# Surrogate-model predictions

Ru2Ga2Ge (I4mm) by ML-DFT (r2SCAN) → plasma frequency 2.40 eV
scandium rhodium antimonide (Sc4Rh9Sb24) (P-1) by ML-DFT (r2SCAN) → plasma frequency 1.80 eV
nickel germanide (Ni7Ge8) (P2/m) by ML-DFT (r2SCAN) → plasma frequency 4.34 eV
BaSr5 (C2/m) by ML-DFT (r2SCAN) → plasma frequency 2.03 eV
intermetallic CaAu2Ga5 (Immm) by ML-DFT (r2SCAN) → plasma frequency 5.33 eV
CuSi2Ag9Mo3Au3 (Pmc2_1) by ML-DFT (r2SCAN) → plasma frequency 3.76 eV
Ti3MnS8 (R-3m) by ML-r²SCAN+rVV10 → plasma frequency 0.80 eV
Ba2ZrGe2 (C2/m) by ML-DFT (r2SCAN) → plasma frequency 1.29 eV
intermetallic Ni5CuIn2 (R-3m) by ML-DFT (r2SCAN) → plasma frequency 4.50 eV
Sr6PtAg5 (Cmmm) by ML-DFT (r2SCAN) → plasma frequency 4.72 eV
cadmium iron fluoride (CdFeF6) (R-3m) by ML-r²SCAN+U → plasma frequency 1.67 eV
platinum aluminum silicide (Pt4AlSi) (P4/mmm) by ML-DFT (r2SCAN) → plasma frequency 6.88 eV
palladium arsenide (Pd2As) (Fm-3m) by ML-DFT (r2SCAN) → plasma frequency 6.74 eV
Mn2Ta10Sc2MgHf (Cmmm) by ML-DFT (r2SCAN) → plasma frequency 3.08 eV
intermetallic AgZn8Ga5 (I-4) by ML-DFT (r2SCAN) → plasma frequency 4.77 eV
La8Ca2Sb5Te5 (Immm) by ML-r²SCAN+rVV10 → plasma frequency 2.82 eV
nickel indium germanide (NiIn14Ge) (P4/mmm) by ML-DFT (r2SCAN) → plasma frequency 6.87 eV
intermetallic BaAg6Al2 (P4/mmm) by ML-DFT (r2SCAN) → plasma frequency 5.15 eV
intermetallic La2NiIn (P-6m2) by ML-DFT (r2SCAN) → plasma frequency 3.12 eV
BaIn3Co3Sn2 (P-4m2) by ML-DFT (r2SCAN) → plasma frequency 2.12 eV
intermetallic ZrMnZn17 (R3m) by ML-DFT (r2SCAN) → plasma frequency 3.49 eV
V5Mn4Ga (P4/mmm) by ML-DFT (r2SCAN) → plasma frequency 3.27 eV
intermetallic Nb2W3Pd (Cmmm) by ML-DFT (r2SCAN) → plasma frequency 4.67 eV
Y5P3N (C2/m) by ML-DFT (r2SCAN) → plasma frequency 2.22 eV